{"formula": "K₄MnMo₄O₁₅", "sg": "No. 147", "xc": "ML-r²SCAN+U", "predicted band-gap energy [eV]": 3.08}
{"formula": "PSbO₅", "sg": "No. 9", "case": "neutral missing oxygen atom (v_O), O-rich conditions", "xc": "ML-DFT-r2SCAN", "formation energy [eV]": 2.92}